According to ML-DFT-r2SCAN, La₃Y₂Mg₃Zn₂Pt₅ (space group P3m1) has a ρλ figure of merit along the worst transport axis of 31 ×10⁻¹⁶ Ω m².